# Learned estimates of DFT results for possibly hypothetical materials (not calculations)

We ran ML-r2SCAN meta-GGA on Na2YSbSe4 [P2/m] and found that its effective mass of a hole (m*h) is 0.60 m_e. When a film of Ta2B on InP(110) is calculated with ML-r2SCAN with HSE06 band edges (remark: this method failed a lab check), the n-type SBH is 0.29 eV. When Re3Si2AsP3 [Cmmm] is calculated with ML-r2SCANh (remark: without LO-TO splitting), the ω_max(Γ) is 530 cm-1. When melt-quenched amorphous Te0.56Bi0.23La0.21Ox is calculated with ML-r2SCAN+rVV10 (remark: a learned potential made the glass), the Young modulus is 43.3 GPa.